Machine-learning estimates, not calculations

- R-3m As(0001) on R-3m NiCl2(0001): surrogate r²SCAN+rVV10 (remark: this method failed a lab check: work of separation) work of separation 0.2 J/m²
- SrH2 (001)/CuSbS2 (001) interface: surrogate r²SCAN+rVV10 work of separation 1.3 J/m²
- Co2MnAl (111)/Mo2C (101) interface: surrogate r²SCAN+rVV10 work of separation 4.9 J/m²
- RbHoSe2 (11-20)/KYS2 (0001) interface: surrogate r²SCAN+rVV10 work of separation 0.3 J/m²
- Re (10-10)/PdSb2 (111) interface: surrogate r²SCAN+rVV10 work of separation 2.9 J/m²
- Pm-3m NdZn(100) on I-42d CuGaS2(110): surrogate r²SCAN+rVV10 (remark: this method failed a lab check: work of separation) work of separation 2.1 J/m²
- Zn(0001) on VN(110) (rock salt structure): surrogate r²SCAN+rVV10 (remark: this method has passed no lab check, and failed one on pairs that react) work of separation 2.1 J/m²
- I41md NbAs(001) on R-3m BaTiF6(10-10): surrogate r²SCAN+rVV10 (remark: this method failed a lab check: work of separation) work of separation 0.9 J/m²
- Pd3S (111)/Li (110) interface: surrogate r²SCAN+rVV10 work of separation 2.7 J/m²
- PdCoO2 (01-12)/HfS2 (0001) interface: surrogate r²SCAN+rVV10 (remark: this method failed a lab check: work of separation) work of separation 0.6 J/m²
- YPt3 (111)/VN (100) interface: surrogate r²SCAN+rVV10 work of separation 2.2 J/m²
- P4mm BaTiO3(210) on C2/c ZnSiO3(100): surrogate r²SCAN+rVV10 work of separation 1.5 J/m²